Estimates from a network trained on simulations for possibly hypothetical materials (not simulated directly).

LiThRuO$_6$ (space group Pbcn, orthorhombic) was studied in ML-r2SCAN, where its ΔE$_f$ equals -2.08 eV atom⁻¹.
Within ML-r²SCAN on a learned potential's paths, vacancy-mediated In self-diffusion in InLuP$_2$ (space group P$\bar{4}$m2, tetragonal) (ion charge: 3, path: the easiest) is found to have an E$_{mig}$ of 1.36 eV.